compound; method; remark; effective work function [eV]
HfSiO₄/crystalline GaHfN₂ interface, with 4.5 interfacial O atoms per nm²; ML-DFT-r2SCAN; "a learned potential made the glass; this method failed a lab check"; 4.53
HfO₂/crystalline AgGa interface, with 2 interfacial O atoms per nm²; ML-DFT-r2SCAN; "a learned potential made the glass; this method failed a lab check"; 4.49
SiO₂/Tl₃Ir interface; ML-DFT-r2SCAN; "a learned potential made the glass; this method failed a lab check"; 3.69
SiO₂/Cu₃Sr interface; ML-DFT-r2SCAN; "a learned potential made the glass; this method failed a lab check"; 3.02
Al₂O₃/crystalline PtZn interface; ML-DFT-r2SCAN; "a learned potential made the glass; this method failed a lab check"; 4.78
HfO₂/Nb₃Pd interface; ML-DFT-r2SCAN; "a learned potential made the glass; this method failed a lab check"; 3.85
Ir3Co on amorphous ZrO2; ML-DFT-r2SCAN; "a learned potential made the glass; this method failed a lab check"; 4.79
Al₂O₃/Pb₃Nb interface; ML-DFT-r2SCAN; "a learned potential made the glass; this method failed a lab check"; 4.14
Al₂O₃/AgTa interface; ML-DFT-r2SCAN; "a learned potential made the glass; this method failed a lab check"; 3.92
Al₂O₃/crystalline NbMoN₂ interface; ML-DFT-r2SCAN; "a learned potential made the glass; this method failed a lab check"; 3.56
Al₂O₃/crystalline Mo₃Rh interface; ML-DFT-r2SCAN; "a learned potential made the glass; this method failed a lab check"; 4.38
Cu3Mg on amorphous ZrO2; ML-DFT-r2SCAN; "a learned potential made the glass; this method failed a lab check"; 3.72